Source of all values: a machine-learned model estimating the named method's output, not calculations or measurements. Some random noise has been added.

Turning to a Nb–Pd defect pair (Nb_Ge–Pd_Ge) in zinc-blende Si₀.₅Ge₀.₅ (atomically ordered alloy), the surrogate HSE06 pair binding energy (positive if bound) for neutral defects amounts to 2.0 eV.
For Sc substituting for Ge complexed with Bi substituting for Si in zinc-blende Si₀.₅Ge₀.₅ (F4̄3m, ordered alloy structure), the surrogate HSE06 pair binding energy for neutral pair from neutral constituents (positive = bound) is 1.7 eV.
For Cl in an interstitial position adjacent to Hf in an interstitial position in Ge, the association energy (neutral pair from neutral constituents, positive if bound) at the surrogate HSE06 level of theory is about 0.71 eV.
Modelling the vacancy-centred Se2NV cluster in diamond cubic Si (Fd-3m) with surrogate HSE06, one finds that the total binding energy (energy released on assembling the neutral cluster from isolated neutral defects) is 7.6 eV.
Within the surrogate HSE06 approximation, the incremental interstitial binding energy for interstitial zirconium trapped by the vacancy-centred Mg2V cluster in elemental silicon (Si) (remark: all defects neutral) takes the value about 1.4 eV.
In this work, the E<sub>bind</sub> (neutral pair from neutral constituents, isolated defects minus complex) for Al on Ge's site next to N on Ge's site in zinc-blende SiGe (F-43m, an ordered alloy) at the surrogate HSE06 level is 1.1 eV.
The value we adopt for the surrogate HSE06 incremental binding energy (separate cluster and interstitial minus the combined complex, all neutral) of the vacancy-dopant cluster AsV in diamond-cubic germanium after capturing nitrogen at an interstitial site is 3.26 eV.
Applied to the cadmium–magnesium complex (Cd_Si–Mg_Si) in Si (silicon), surrogate HSE06 gives the complex binding energy (> 0 is attractive) for neutral defects as about 1.42 eV.
What does surrogate HSE06 give for the total association energy (energy released when the vacancy and all dopants come together, all species neutral) of the Ga2In2V complex in elemental silicon (Si)? 6.3 eV.
Turning to the complex formed when the sulfur interstitial joins a dopant-vacancy complex of composition B3V in elemental silicon (Si), the surrogate HSE06 sequential binding energy (energy with which the preformed neutral cluster holds one further neutral interstitial) amounts to 5.7 eV.
The entry for the Fe_i-N_i complex in Si records the surrogate HSE06 binding energy E_b (energy released on pairing) for neutral pair from neutral constituents as about 1.78 eV.
With the surrogate HSE06 functional, the E_b (positive = bound) for neutral defects for a complex of Si-site Ca and Si-site Fe in zinc blende GeSi (long-range-ordered alloy) works out to 0.8 eV.
The surrogate HSE06 data give the binding energy of the complex for neutral pair from neutral constituents (energy released on pairing) for a substitutional Br impurity neighboring a substitutional S impurity (BrSi–SSi) in silicon-I as 2.4 eV.
Q: What is the surrogate HSE06 total binding energy (energy released on assembling the neutral cluster from isolated neutral defects) for the dopant-decorated vacancy InGa3V in diamond-cubic Ge (Fd-3m)? A: 2.83 eV.
